A: Mg2AsI has an ML-estimated bulk modulus of 37.8 GPa.
A: Sr1.92Eu0.08Hf5N8 has an ML-estimated bulk modulus of 221 GPa.
A: Ti6BC4N has an ML-estimated bulk modulus of 231 GPa.
A: Na2TcF6 has an ML-estimated bulk modulus of 32.4 GPa.
A: V2Ga0.36Ni1.64P2 has an ML-estimated bulk modulus of 187 GPa.
A: Fe(VO3)3 has an ML-estimated bulk modulus of 46.0 GPa.
A: YIrMg has an ML-estimated bulk modulus of 94 GPa.
A: ZnBiSO has an ML-estimated bulk modulus of 73 GPa.